Properties predicted by machine learning.

* AgCeHgO3 in Cm: ML-r2SCAN estimated band gap 0.34 eV